Estimated by a model fitted to DFT

With ML-predicted r2SCAN+rVV10, we obtain for hexagonal MoC(11-20)/orthorhombic Ru4Si3(010) an ideal work of separation of 3.9 J m⁻².